Surrogate-model predictions for possibly hypothetical materials (not simulated directly)

ML-r²SCAN gives a neutral O-site vacancy (V_O) in monoclinic CaNi₂As₂O₈ (Cm, no. 8) (O-rich) an energy of formation of 2.11 eV. ML-r2SCAN+rVV10 predicts that bilayer ZrTe2 (remark: this method failed a lab check) has an interlayer separation energy of 0.323 J m-2. ML-HSE06 predicts that MgSO4 (I-4) has a predicted band gap of 7.69 eV. ML-r2SCAN+rVV10 with HSE06 band edges predicts that Sb replacing S (Sb_S) in trigonal PtS₂ (platinum disulfide) (P3̄m1, no. 164) (remark: further charges may be stable) has a (-1/0) CTL above the VBM of 0.32 eV. an ML model of a dielectric-dependent hybrid+SOC predicts that Ba0.5Pb0.5ZrO3/Ba0.5Sr0.5HfO3 on LaScO3(001) (remark: this method failed a lab check) has a conduction band discontinuity ΔEc (positive if higher in Ba₀.₅Sr₀.₅HfO₃) of 0.91 eV. ML-r²SCAN predicts that a triclinic PbLaF₆(001) slab (P1̄, no. 2) (from the bulk band edges) has an E_vac − E_VBM of 7.88 eV. ML-r2SCAN+rVV10 predicts that melt-quenched amorphous Sn–Si–Hf–O (24.7 at.% Sn, 5.3 at.% Si, 3.3 at.% Hf and 66.7 at.% O) (remark: a learned potential made the glass) has an elastic modulus of 116 GPa. ML-r²SCAN predicts that K3ReH8 (Cmcm) has a mh of 13.3 m0. ML-r²SCAN predicts that the (001) surface of Pd2Zn8CoNi13 (P4mm) has a surface energy σ of 1.77 J m-2. ML-RPBE gives an orthorhombic Ga₂Cu₃Ca(110) slab (Cmcm, no. 63) an E_ads(N) from RPBE of 0.13 eV. ML-r2SCAN+rVV10 gives rhombohedral Si₂CO₂ (R3m, no. 160) a shear modulus of 81 GPa. ML-r2SCAN+rVV10 predicts that Pd(111)/trigonal La₂O₃(0001) (remark: this method failed a lab check) has a work of interfacial separation of 1.33 J m-2. ML-DD-RSH-CAM predicts that Si on Hf's site in Y4Hf3O12 (P-1) (remark: further charges may be stable) has a (-1/0) CTL above the VBM of 6.20 eV. ML-r²SCAN gives TaNbIr2O8 (I41md) an ε∞ of 8.9. ML-RPBE predicts that an orthorhombic SiMo₂IrPt₂(111) slab (Fddd, no. 70) has an E_ads(O) from RPBE of -0.66 eV. ML-r²SCAN predicts that tetragonal Sn₂RbHOF₆ (P4/mmm, no. 123) has an ε∞ of 2.41.